# ML estimates (not simulated directly)

[ML-r2SCAN meta-GGA] L21 InAu2Dy: interband ε2 (3 eV) = 5.78